# Neural-network predictions for materials that may not exist

When LaPd2SiSn (space group P4/nmm, tetragonal) is calculated with ML-r²SCAN, the transverse acoustic velocity is 2.21 km/s.
We ran ML-r²SCAN on Hf2PtRh5 (space group Pbam, orthorhombic) and found that its transverse acoustic velocity is 2.98 km/s.